Machine-learning estimates, not calculations

estimated r²SCAN+rVV10 predicts that P63/m Nb3S4(10-10) on P-4m2 Si3Ge(112) [diamond structure (110)] (remark: this method failed a lab check: work of separation) has an interface separation energy of 1.8 J m-2. estimated r²SCAN+rVV10 gives MoN-terminated δ-MoN-type MoN(11−20) with a Ca(111) overlayer (remark: this method has passed no lab check, and failed one on pairs that react) a work of interfacial separation per unit area of 2.41 J m-2. estimated r²SCAN+rVV10 gives cubic C(100) grown on orthorhombic Si2N2O(110) an interface separation energy of 2.82 J m-2. estimated r²SCAN+rVV10 predicts that P21/c Pd7Se2(001) on Pnma NaMgF3(101) (remark: this method failed a lab check: work of separation) has an interface separation energy of 0.53 J m-2. estimated r²SCAN+rVV10 gives tetragonal Pt2Si(112) grown on tetragonal LaOCl(001) (remark: this method failed a lab check: work of separation) an interface separation energy of 0.38 J m-2. estimated r²SCAN+rVV10 gives body-centered cubic Mo(100) grown on tetragonal TaRu(111) an interface separation energy of 5.15 J m-2. estimated r²SCAN+rVV10 gives orthorhombic CuSe2(010) grown on bct In(001) an interface separation energy of 0.9 J m-2. estimated r²SCAN+rVV10 gives trigonal Sc2C(10-10) grown on monoclinic AlGa3N4(010) [wurtzite (11-20)] (remark: this method failed a lab check: work of separation) an interface separation energy of 2.63 J m-2. estimated r²SCAN+rVV10 predicts that tetragonal CuAu(101) grown on tetragonal BaO2(001) (remark: this method failed a lab check: work of separation) has an interface separation energy of 0.76 J m-2. estimated r²SCAN+rVV10 gives tetragonal BaNb4O6(001) grown on AlB2-type YbSi2(10-11) an interface separation energy of 1.21 J m-2. estimated r²SCAN+rVV10 predicts that Pm-3m BaNbO3(110) on Pm-3m Pd3Sn(111) has an interface separation energy of 1.21 J m-2. estimated r²SCAN+rVV10 predicts that C49 ZrSi2(010) grown on tetragonal BaTe2(100) (remark: this method failed a lab check: work of separation) has an interface separation energy of 1.75 J m-2.